Li3LaAs2 (Pmn21)
functional: ML-r²SCAN+rVV10, quasi-harmonic to first order
r2SCAN-calculated average linear thermal expansivity at room temperature: 18 ppm/K

Ti4PdPt (P4/mmm)
functional: ML-r²SCAN, quasi-harmonic to first order
r2SCAN-calculated average linear thermal expansivity at room temperature: 9 ppm/K

MgSb2S4 (Fd-3m)
functional: ML-r²SCAN, quasi-harmonic to first order
r2SCAN-calculated average linear thermal expansivity at room temperature: 12 ppm/K

Ho2NbTl2Ni3 (I4/mmm)
functional: ML-r²SCAN, quasi-harmonic to first order
r2SCAN-calculated average linear thermal expansivity at room temperature: 13 ppm/K

La4Sn3O12 (R-3, no. 148)
functional: ML-r²SCAN, quasi-harmonic to first order
r2SCAN-calculated average linear thermal expansivity at room temperature: 8 ppm/K

ZnPtTeO6 (P312)
functional: ML-r²SCAN, quasi-harmonic to first order
r2SCAN-calculated average linear thermal expansivity at room temperature: 8 ppm/K

NaCa2C6S2 (P3m1, no. 156)
functional: ML-r²SCAN, quasi-harmonic to first order
r2SCAN-calculated average linear thermal expansivity at room temperature: 14 ppm/K

Ba2Sr4Ca3 (Fmmm, no. 69)
functional: ML-DFT (r2SCAN)
mean linear CTE at room temperature: 20 ppm/K